Estimates from a network trained on simulations for materials that may not exist (not first-principles results):

1. Y6Zr2Sc2TiIn in #10: ML-r²SCAN E_form -0.03 eV/atom
2. intermetallic Cu5ZrPd4 in #123: ML-r²SCAN E_form -0.24 eV/atom
3. ordered La3AuTe1.5Se0.5 in #12: ML-r²SCAN+rVV10 E_form -1.57 eV/atom
4. Sb4Te2AsS7 in #2: ML-r²SCAN+rVV10 E_form -0.19 eV/atom